CaSi2AsSe (space group P2/m), at 300 K
functional: ML-r²SCAN+rVV10
median MFP of heat-carrying phonons: 26 nm

MoSi2O7 (space group P2/c), at 300 K
functional: ML-r²SCAN+U
median MFP of heat-carrying phonons: 10 nm

BaCa2Gd6O12 (space group P-6), at 300 K
functional: ML-DFT-r2SCAN
median MFP of heat-carrying phonons: 15 nm

rhombohedral yttrium chloride (space group R-3), at 300 K
functional: ML-r²SCAN+rVV10
median MFP of heat-carrying phonons: 10 nm

orthorhombic Rb<sub>3</sub>WO<sub>4</sub> (space group Fmm2), at 300 K
functional: ML-r²SCAN+U
median MFP of heat-carrying phonons: 7 nm

tetragonal BaCa<sub>2</sub>Sb<sub>2</sub> (space group P4<sub>2</sub>/mmc), at 300 K
functional: ML-r²SCAN+rVV10
median MFP of heat-carrying phonons: 23 nm

rhombohedral ZnMn(HfO<sub>3</sub>)<sub>2</sub> (space group R-3), at 300 K
functional: ML-r²SCAN+U
median MFP of heat-carrying phonons: 26 nm

ilmenite-type ZnMnO<sub>3</sub>, at 300 K
functional: ML-r²SCAN+U
median MFP of heat-carrying phonons: 58 nm